Machine-learning estimates, not calculations

- Pmmn Ag3Sn(001) on P63/mmc Ti3Al(0001): estimated r2SCAN+rVV10 work of separation (WoS) 2.9 J m⁻²
- titanium silicon carbide (0001) on TaRu(101): estimated r2SCAN+rVV10 work of separation (WoS) 4.4 J m⁻²